| formula | method | remark | real part of the refractive index at 633 nm |
|---|---|---|---|
| amorphous TiO₂–Nb₂O₅–BaO–ZrO₂ (59.7 mol% TiO₂, 29.9 mol% Nb₂O₅, 7.8 mol% BaO, 2.6 mol% ZrO₂) | ML-r²SCAN with HSE06's shift | a learned potential made the glass; this method failed a lab check | 2.26 |
| amorphous SnO₂–HfO₂–ZnO (53 mol% SnO₂, 41 mol% HfO₂, 6 mol% ZnO) | ML-r²SCAN with HSE06's shift | a learned potential made the glass; this method failed a lab check | 2.06 |